{"compound": "monoclinic Pb4Sn2NbAsO13", "space_group": "C2, monoclinic", "system": "temperature: 300", "method": "ML-r2SCAN", "average lattice thermal conductivity κL at room temperature without isotope scattering (Boltzmann transport equation, r2SCAN) [W/mK]": 0.98}
{"compound": "monoclinic Na2Ca4(O2)5", "space_group": "C2/m, monoclinic", "system": "(001) surface plane", "method": "ML-r2SCAN", "ionization potential (IP) [eV]": 4.14}
{"compound": "monoclinic In2TeSe2", "space_group": "Cc, monoclinic", "method": "ML-r2SCAN", "bulk modulus [GPa]": 22.6}
{"compound": "ZrWC2", "space_group": "P63/mmc", "system": "(10-14) surface", "method": "ML-r2SCAN", "work function φ [eV]": 3.87}
{"compound": "non-crystalline GeAsSe (atomic ratio Ge:As:Se = 53:16:31)", "method": "ML-r²SCAN+rVV10", "remark": "a learned potential made the glass", "gravimetric density [g/cm^3]": 4.91}
{"compound": "KBa3Tl7O14", "space_group": "P-421c", "method": "ML-HSE06", "predicted electronic band gap [eV]": 1.23}
{"compound": "BaNdCd6Cu2Pd", "space_group": "R3m", "method": "ML-r2SCAN", "remark": "4f levels left out", "predicted electronic band gap [eV]": 0.00}
{"compound": "orthorhombic LaY2GaO6", "space_group": "Pmmm, orthorhombic", "method": "ML-r2SCAN", "predicted electronic band gap [eV]": 3.47}
{"compound": "SrCO3 (100) covered by Ti9Se2 (010)", "method": "ML-r²SCAN+rVV10 with HSE06 band edges", "remark": "this method failed a lab check", "ΦBn [eV]": 1.91}
{"compound": "Au", "space_group": "Fm-3m", "system": "dilute S solute", "method": "ML-r2SCAN", "solution enthalpy referenced to the pure solute element [eV]": 1.44}
{"compound": "non-crystalline Hf–Ta–Ti–O (22.7 at.% Hf, 5.5 at.% Ta, 4.2 at.% Ti and 67.6 at.% O)", "method": "ML-r²SCAN+rVV10", "remark": "a learned potential made the glass", "gravimetric density [g/cm^3]": 8.57}
{"compound": "Na3Ca3MnFe3Mo2O17", "space_group": "P-1", "method": "ML-r²SCAN+U", "heat of formation [eV/atom]": -2.25}